Task: estimate the ML-r2SCAN meta-GGA result for a (02-21) slab of Cu2 Mo3 Se4 [R-3].
Answer: surface energy γ 0.35 J/m2

Task: estimate the ML-r2SCAN with HSE06's shift result for a-P0.5B0.3Hf0.2O2.1 (remark: a learned potential made the glass; this method failed a lab check).
Answer: estimated Tauc gap energy E_T 6.63 eV

Task: estimate the ML-HSE06 hybrid DFT result for ScAl2VSe6 [C2/c].
Answer: estimated band gap 1.62 eV

Q: What does ML-r2SCAN meta-GGA give for Al4 Au1 Ca2 Pt3 [P-4m2]?
A: The estimated band gap is 0.00 eV.

Q: What does ML-r2SCAN+rVV10 give for a film of cubic MgAg(100) on cubic InP(100) (remark: this method failed a lab check)?
A: The separation work is 1.85 J/m2.

Task: estimate the ML-r2SCAN meta-GGA result for a-HfMgAlOxNy (Hf:Mg:Al = 84:12:4, O:N = 52:48) (remark: a learned potential made the glass).
Answer: static dielectric constant 23.1

Q: What does ML-r2SCAN meta-GGA give for Co5 Fe1 Rh2 [Pbam]?
A: The ω_p is 5.21 eV.

Task: estimate the ML-r2SCAN+U result for Br6 Cs1 Tl1 U1 [P-31c].
Answer: estimated band gap 1.75 eV

Task: estimate the ML-r2SCAN+rVV10 with HSE06 band edges result for R-3m RbLuS2(10-11) on R-3c GaF3(10-11).
Answer: ΔE_v (film relative to the substrate) 5.50 eV

Task: estimate the ML-r2SCAN meta-GGA result for (Mg,In)O_x-inserted amorphous SiO2/HfO2 (inserted cations: 75% Mg, 25% In) (remark: a learned potential made the glass; this method failed a lab check; the HfO2 is largely crystalline).
Answer: threshold-voltage change (ΔV_TH) -0.320 V

Q: What does ML-r2SCAN meta-GGA give for the a-SiO2/a-HfO2 heterostructure with a ternary oxide interlayer of 50 cation% P and 50 cation% Li at a cation sheet density of 3.6×10¹⁴ cm⁻² (remark: a learned potential made the glass; this method failed a lab check; the HfO2 is largely crystalline)?
A: The threshold-voltage change (ΔV_TH) is -0.745 V.

Task: estimate the ML-r2SCAN meta-GGA result for a neutral Se monovacancy in Ce2 In1 Se1 [P4/nmm] (Se-rich).
Answer: energy of formation 4.82 eV

Task: estimate the ML-r2SCAN+U result for Br2 Co2 O5 Sr3 [I4/mmm].
Answer: m_e* 5.5 m_0

Q: What does ML-r2SCAN+rVV10 with HSE06 band edges give for the Os(0001)/Li2O(111) interface?
A: The n-type SBH is 5.40 eV.

Q: What does ML-r2SCAN+rVV10 with HSE06 band edges give for Cmcm YGe3(010) on P63/m LaBr3(10-10) (remark: this method failed a lab check)?
A: The n-type SBH is 0.81 eV.

Task: estimate the ML-HSE06 hybrid DFT result for Bi1 Li5 Te4 [P2/m].
Answer: estimated band gap 1.71 eV

Task: estimate the ML-r2SCAN meta-GGA result for the V3B2/Ga2AsP(110) interface.
Answer: interface energy per unit area 1.39 J/m2

Q: What does ML-r2SCAN meta-GGA give for a-Ge0.2P0.23Te0.35Se0.22 (remark: a learned potential made the glass)?
A: The static dielectric constant is 17.2.

Task: estimate the ML-r2SCAN+rVV10 with HSE06 band edges result for the cubic Fe(100)/cubic CoO(100) interface (remark: this method failed a lab check).
Answer: n-type SBH 1.91 eV

Q: What does ML-r2SCAN with HSE06 band edges give for a Sb monovacancy in Nb1 O8 Sb1 Sm2 [C2/c] (remark: further charges may be stable; 4f levels left out)?
A: The acceptor ionization energy (0/−1) is 1.77 eV.

Q: What does ML-r2SCAN+rVV10 with HSE06 band edges give for Cmcm CaSO4(100) on I4/mmm Bi2O2Te(101)?
A: The ΔE_v (film relative to the substrate) is -4.51 eV.

Q: What does ML-r2SCAN with HSE06 band edges give for the O self-interstitial in Al1 Ba3 La1 O8 Ti1 [Pc] (optimal growth conditions for forming the defect) (remark: further charges may be stable)?
A: The defect formation energy E^f for a mid-gap Fermi level is 0.88 eV.

Q: What does ML-r2SCAN+rVV10 give for a-Ta0.55Al0.28La0.17O2.05 (remark: a learned potential made the glass)?
A: The Young's modulus is 96 GPa.

Q: What does ML-r2SCAN+rVV10 give for a (100) slab of N1 U1 [Fm-3m]?
A: The workfunction is 2.34 eV.

Task: estimate the ML-r2SCAN+rVV10 with HSE06 band edges result for single-layer phosphorene/RuO2(110) (remark: this method failed a lab check).
Answer: n-type SBH 0.35 eV

Q: What does ML-r2SCAN+rVV10 give for a-Ge0.28Sb0.2Te0.28S0.24 (remark: a learned potential made the glass)?
A: The gravimetric density is 4.92 g cm⁻³.

Task: estimate the ML-r2SCAN meta-GGA result for Mo2 P1 Pt3 [P6_3/mmc].
Answer: ω_p 3.24 eV

Task: estimate the ML-r2SCAN+rVV10 result for a-SiBTaSrOxNy (Si:B:Ta:Sr = 72:20:4:4, O:N = 84:16) (remark: a learned potential made the glass).
Answer: Young's modulus 72 GPa

Q: What does ML-r2SCAN meta-GGA give for As3 Ba2 Ca1 Cu3 [P-3m1]?
A: The bulk modulus B is 59 GPa.

Q: What does ML-r2SCAN meta-GGA give for TiNb(PO4)3 [R3c]?
A: The effective mass of holes is 4.8 m_0.

Q: What does ML-r2SCAN+rVV10 give for a film of hexagonal Co(10-11) on MAX-phase Zr2InN(0001) (remark: this method failed a lab check)?
A: The separation work is 4.68 J/m2.

Task: estimate the ML-r2SCAN meta-GGA result for largely disordered CuZr deposited on a-Al2O3, with 7 O/nm² at the interface (remark: a learned potential made the glass; this method failed a lab check).
Answer: effective work function (EWF) 3.75 eV